# Output of a DFT surrogate for materials that may not exist (not simulated directly)

According to ML-r2SCAN+rVV10 with HSE06 band edges, hexagonal VB2(10-11) on tetragonal AgInTe2(001) (remark: this method failed a lab check) has an n-type Schottky barrier height of 0.33 eV.
According to ML-r2SCAN+rVV10 with HSE06 band edges, hexagonal Ti3Al(10-10) on cubic SrSe(100) (remark: this method failed a lab check) has an n-type Schottky barrier height of 0.34 eV.
According to ML-r2SCAN+rVV10 with HSE06 band edges, cubic Cu(100) on orthorhombic Mg2SiO4(100) (remark: this method failed a lab check) has an n-type Schottky barrier height of 3.21 eV.
According to ML-r2SCAN+rVV10 with HSE06 band edges, P63/mmc Pt2B(0001) on P-3m1 CaCd2Sb2(10-11) (remark: this method failed a lab check) has an n-type Schottky barrier height of 0.39 eV.
At the ML-r2SCAN+rVV10 with HSE06 band edges level, Fd-3m HfMo2(110) on 6H SiC(10-10) (remark: this method failed a lab check) shows an n-type Schottky barrier height of 1.31 eV.
At the ML-r2SCAN+rVV10 with HSE06 band edges level, cubic ScRh3(110) on orthorhombic Gd3NbO7(010) (remark: this method failed a lab check; 4f levels left out) shows an n-type Schottky barrier height of 1.40 eV.
At the ML-r2SCAN+rVV10 with HSE06 band edges level, tetragonal Mo2N(001) on orthorhombic GeSe(001) (remark: this method failed a lab check) shows an n-type Schottky barrier height of 0.73 eV.
According to ML-r2SCAN+rVV10 with HSE06 band edges, orthorhombic YGe3(010) on cubic BP(110), coincidence cell 2 (remark: this method failed a lab check) has an n-type Schottky barrier height of 1.31 eV.
At the ML-r2SCAN+rVV10 with HSE06 band edges level, Im-3m V(110) on I23 Bi12GeO20(110) (remark: this method failed a lab check) shows an n-type Schottky barrier height of 1.10 eV.
At the ML-r2SCAN+rVV10 with HSE06 band edges level, cubic Ag(110) on cubic Li2S(111) (remark: this method failed a lab check) shows an n-type Schottky barrier height of 1.86 eV.
According to ML-r2SCAN+rVV10 with HSE06 band edges, cubic CoSi2(110) on cubic GeTe(111) (remark: this method failed a lab check) has an n-type Schottky barrier height of 0.40 eV.
According to ML-r2SCAN+rVV10 with HSE06 band edges, cubic Pt(110) on orthorhombic BaCu4S3(010) (remark: this method failed a lab check) has an n-type Schottky barrier height of 0.08 eV.
According to ML-r2SCAN+rVV10 with HSE06 band edges, hexagonal Be(0001) on cubic SiC2N4(100) (remark: this method failed a lab check) has an n-type Schottky barrier height of 3.07 eV.
According to ML-r2SCAN+rVV10 with HSE06 band edges, W(110) (Pm-3n) on cubic ScPtSb(110) (remark: this method failed a lab check) has an n-type Schottky barrier height of 0.80 eV.
According to ML-r2SCAN+rVV10 with HSE06 band edges, hexagonal Zn(0001) on rhombohedral Bi2GeTe4(0001) (remark: this method failed a lab check) has an n-type Schottky barrier height of -0.54 eV.
At the ML-r2SCAN+rVV10 with HSE06 band edges level, Pm-3m SrHg(110) on I-42d CaGeN2(110) (remark: this method failed a lab check) shows an n-type Schottky barrier height of 2.17 eV.